CdSbO₄ (C2/c, #15)
functional: ML-r2SCAN
bulk modulus B: 105 GPa

Cd on amorphous SiO2
functional: ML-r2SCAN
remark: a learned potential made the glass
ideal work of separation with unrelaxed surfaces: 0.07 J/m²

Na2CeMnNiF10 (P21/m)
functional: ML-r²SCAN+U
average electron effective mass: 29 m0

Cd(0001) on a LaAlO₃(101̄0) substrate
functional: ML-r²SCAN+rVV10
remark: this method failed a lab check
interfacial cleavage energy: 0.58 J/m²

BaOs/Al₂O₃, with 2 O/nm² at the interface
functional: ML-r2SCAN
remark: a learned potential made the glass
ideal work of separation with unrelaxed surfaces: 1.95 J/m²

amorphous AlSiBON (20.5 at.% Al, 12.4 at.% Si, 9.8 at.% B, 30.9 at.% O and 26.3 at.% N)
functional: ML-r2SCAN
remark: a learned potential made the glass
total dielectric constant (electronic + ionic): 7.6

Er5Sb2N (Pnma)
functional: ML-r²SCAN+rVV10
remark: 4f levels left out
estimated band gap: 0.00 eV

amorphous B70Ba18Si12 oxide
functional: ML-r²SCAN+rVV10
remark: a learned potential made the glass
Young's modulus: 41.7 GPa

InAlP (In content 37.5%)/Al₀.₅₆₂₅Ga₀.₄₃₇₅As₀.₄₃₇₅Sb₀.₅₆₂₅ heterostructure, (001) orientation, at the in-plane lattice constant of GaAs
functional: ML-HSE06+SOC
remark: this method failed a lab check
VBM of In₀.₃₇₅Al₀.₆₂₅P relative to Al₀.₅₆₂₅Ga₀.₄₃₇₅As₀.₄₃₇₅Sb₀.₅₆₂₅: -1.31 eV

ZnGeAs₂ (I4̄2d, #122), vanadium atom occupying a Zn lattice site
functional: ML-r²SCAN with HSE06 band edges
remark: further charges may be stable
(0/+1) donor level above the valence band: 0.61 eV

Pb2MnWO6 (P-1)
functional: ML-r2SCAN
average electron effective mass: 1.20 m0

MgSn (P1̄, #2)
functional: ML-r2SCAN
ΔE_f: -0.08 eV per atom

SrAl2O4 (P63), Sn on Al's site
functional: ML-HSE06
remark: further charges may be stable
(0/+1) donor level above the valence band: 4.47 eV

Ga₃AsSe₂O (Cm, #8)
functional: ML-r²SCAN+rVV10
elastic shear modulus: 30.1 GPa

RbI₂Br (Pnma, #62), at T = 300 K
functional: ML-r²SCAN+rVV10
κ_L (isotopically pure): 0.35 W/m·K

LuAg4Al8 (I4/mmm), (310) surface
functional: ML-r2SCAN
work function Φ: 4.26 eV

Y₈B₇Pd₈Rh₁₆C (P3, #143)
functional: ML-r2SCAN
free-carrier plasma frequency: 2.45 eV

Al₂Co₆Cu₂Si₃C₉ (R3m, #160)
functional: ML-r2SCAN
estimated band gap: 0.00 eV

Ca₂Sc₃Cu₁₂Rh (Cm, #8)
functional: ML-PBEsol+SOC
intrinsic resistivity at 300 K: 27.9 μΩ cm

P63/mmc La(0001) on R-3m B6As(01-12)
functional: ML-r²SCAN+rVV10 with HSE06 band edges
remark: this method failed a lab check
Φ_Bn: 1.16 eV

Nd₀.₆Al₀.₄O₁.₅ on top of monolayer MoSe₂
functional: ML-r²SCAN with hybrid band edges
remark: a learned potential made the glass; this method failed a lab check; 4f levels left out
conduction band offset (Nd₀.₆Al₀.₄O₁.₅ relative to MoSe₂): 2.96 eV

TiMnSb (Pnma)
functional: ML-r2SCAN
ΔE_f: -0.36 eV per atom

FrCuZrS₃ (111̄) (C2, #5), from the bulk band edges
functional: ML-r2SCAN
valence band maximum below the vacuum level: 4.31 eV

C₂H₅O₂N (P2₁, #4)
functional: ML-r²SCAN+rVV10
average electron effective mass: 3.9 m0

Gd₃ScO₆ (111) (P1̄, #2)
functional: ML-r2SCAN
surface energy: 0.92 J/m²

NaNd₂NpO₆ (P2₁/c, #14)
functional: ML-r²SCAN and HSE06
ε_inf: 3.87

a-SiO₂/a-HfO₂ heterostructure with a ternary oxide interlayer of 50 cation% Li and 50 cation% Y
functional: ML-r2SCAN
remark: a learned potential made the glass; this method failed a lab check; the HfO2 is largely crystalline
ΔV_th: -0.668 V

I4/mmm In(101) on Pnma LaYO3(100)
functional: ML-r²SCAN+rVV10 with HSE06 band edges
remark: this method failed a lab check
Φ_Bn: 2.70 eV

Nb₂Ge₄Sb₆O₂₇ (C2/c, #15), O vacancy migration, ion charge: -2, path: the easiest
functional: ML-r²SCAN on a learned potential's paths
migration barrier: 1.33 eV

Cu2MgSi4O12 (P-1)
functional: ML-r2SCAN
average electron effective mass: 6.8 m0

orthorhombic Cs₂Se₃(110) covered by orthorhombic PtGe(011)
functional: ML-r²SCAN+rVV10 with HSE06 band edges
remark: this method failed a lab check
Φ_Bn: 0.73 eV

BaAsBr₅ (P1̄, #2), at T = 300 K
functional: ML-r2SCAN
κ_L (isotopically pure): 0.35 W/m·K